# A fitted model's guesses for real and hypothetical materials

We ran ML-r2SCAN+rVV10 on Tl(0001)/LiTaO$_{3}$(11$\bar{2}$0) (remark: this method failed a lab check) and found that its ideal work of separation is 0.44 J/m^2. When RbBeCrS$_{3}$ (space group Cmcm) is calculated with ML-r2SCAN meta-GGA, the direction-averaged phonon thermal conductivity of the isotopically pure crystal at room temperature from the Boltzmann transport equation with r2SCAN is 6.0 W/(m K). We ran ML-HSE06 hybrid DFT on RbSbTeO6 (space group P-1) and found that its predicted band gap is 4.35 eV. We ran ML-r2SCAN+rVV10 with HSE06 band edges on monolayer phosphorene/Cr(110) (remark: this method failed a lab check) and found that its electron barrier height is 0.63 eV. We ran ML-r2SCAN+rVV10 with HSE06 band edges on orthorhombic YCuS$_{2}$(100) on top of rhombohedral GeTe(11$\bar{2}$0) and found that its barrier height for holes going from the film to the substrate is -1.38 eV. We ran ML-r2SCAN meta-GGA on LiVSbH$_{3}$O$_{7}$ (space group C2/m) and found that its static ε$_{r}$ is 8.3. When a single strontium impurity atom in Au (space group Fm$\bar{3}$m) is calculated with ML-r2SCAN meta-GGA, the enthalpy of solution from the pure element is -1.39 eV. When In0.0625Ga0.9375P/GaAs0.25P0.75 on GaP(001) is calculated with ML-HSE06 + SOC (remark: this method failed a lab check), the barrier height for electrons going from the first layer to the second layer is 0.00 eV. We ran ML-r2SCAN meta-GGA on TiMnFe4Si2 (space group R3c) and found that its formation energy per atom is -0.31 eV atom⁻¹. When Y$_{5}$Pd$_{2}$As (space group I4/mcm) is calculated with ML-r2SCAN meta-GGA, the ω$_{p}$ is 2.00 eV. We ran ML-r2SCAN meta-GGA on SrPdP$_{2}$O$_{7}$ (space group Imma) and found that its formation energy per atom is -2.34 eV atom⁻¹. We ran ML-r2SCAN+rVV10 on Mg4Sb2S (space group I4/mmm) and found that its average electron effective mass is 0.261 mₑ. We ran an ML model of the study of a defect (r2SCAN+rVV10, against HSE06's band edges) on Si on B's site in B2S3 (space group R3) (remark: further charges may be stable) and found that its defect formation energy E$_{f}$ (E$_{F}$ at midgap, most favorable chemical potentials) is 1.75 eV. When the trigonal CaMg$_{2}$Sb$_{2}$(0001)/cubic GaN(110) interface is calculated with ML-r2SCAN+rVV10 (remark: this method failed a lab check), the ideal work of separation is 1.35 J/m^2. When a neutral Ba vacancy in Ba3In(GaO3)3 (space group R-3) (Ba-rich) is calculated with ML-r2SCAN meta-GGA, the E$_{form}$ is 9.70 eV. When RbYPbCl$_{6}$ (space group P312) is calculated with ML-r2SCAN+rVV10, the average electron effective mass is 2.32 mₑ. When a KMn$_{4}$GeTe$_{5}$(110) slab (space group I4/mmm) is calculated with ML-RPBE, the RPBE ΔE$_{ads}$(*N) is 1.30 eV. When SrNb$_{2}$O$_{6}$ (space group R3m) is calculated with ML-r2SCAN meta-GGA, the optical permittivity ε$_{opt}$ is 5.01. When amorphous Sn55Al28Zn10Hf7 oxide is calculated with ML-r2SCAN+rVV10 (remark: a learned potential made the glass), the ΔE$_{f}$ is -2.25 eV atom⁻¹. When a VO[GaO$_{2}$F(OH)](10$\bar{1}$) slab (space group P$\bar{1}$) is calculated with ML-r2SCAN+U+rVV10, the ionisation energy is 8.15 eV. We ran ML-r2SCANh on CdNi$_{31}$O$_{16}$Se$_{16}$ (space group C2) and found that its formation energy per atom is -0.69 eV atom⁻¹. We ran ML-DD-RSH-CAM on antisite S on the Cd sublattice in Cd$_{2}$SO (space group I$\bar{4}$2d) (remark: further charges may be stable) and found that its (+1/0) charge transition level above the VBM is 1.17 eV. We ran ML-r2SCAN meta-GGA on a neutral missing Nb atom in BiNiNb (space group P$\bar{6}$2m) (niobium chemical potential at its upper limit) and found that its E$_{form}$ is 0.53 eV. We ran ML-r2SCAN meta-GGA on Ba$_{6}$La$_{2}$Al$_{5}$Cu$_{3}$Ag (space group P4/nmm) and found that its compression modulus is 23.8 GPa. We ran ML-r2SCAN meta-GGA on RuZr$_{3}$O$_{3}$Cl$_{2}$ (space group P3m1) and found that its shear modulus is 24.2 GPa. We ran ML-r2SCAN with HSE06 band edges on a native Sc interstitial in Cu$_{2}$ScO$_{4}$ (space group P4/mbm) (growth conditions giving the lowest defect formation energy) (remark: further charges may be stable) and found that its defect formation energy at mid-gap is 4.50 eV. When Mg(0001) on SiO2(110) (rutile structure) is calculated with ML-r2SCAN+rVV10 (remark: this method failed a lab check), the ideal work of separation is 1.05 J/m^2. We ran ML-r2SCAN+rVV10 with HSE06 band edges on Au(111) on TiO2-ended SrTiO3(001) (cubic perovskite structure) and found that its electron barrier height is 0.87 eV. When non-crystalline Sc–P–B–Al–O (16.7 at.% Sc, 9.1 at.% P, 7.6 at.% B, 2.9 at.% Al and 63.6 at.% O) is calculated with ML-r2SCAN+rVV10 (remark: a learned potential made the glass), the elastic modulus (E) is 85 GPa. We ran ML-r2SCAN meta-GGA on W$_{5}$O$_{14}$ (space group Cmmm) and found that its formation energy per atom is -2.27 eV atom⁻¹. When non-crystalline Zn–Sn–In–O (17.5 at.% Zn, 14.2 at.% Sn, 8.9 at.% In and 59.3 at.% O) is calculated with ML-r2SCAN+rVV10 (remark: a learned potential made the glass), the mass density ρ$_{m}$ is 6.38 g cm⁻³. We ran ML-r2SCAN+rVV10 on a TiCl$_{2}$·2H$_{2}$O(001) slab (space group C2/m) and found that its surface energy per unit area is 0.16 J/m^2.